Machine-learning estimates, not calculations

4H-SiC, complex of the Cl interstitial and the Ga-on-C substitution at nearest-neighbour separation
functional: surrogate HSE06
remark: shallow levels aren't counted
charge transition level (+1/0) below the conduction band minimum: 2.25 eV

HfZrO4 in Pc, W occupying one Hf site adjacent to the Zn_Hf substitutional defect, an ordered alloy
functional: ML-predicted HSE06
remark: shallow levels aren't counted
0/-1 level below the conduction band minimum: 2.08 eV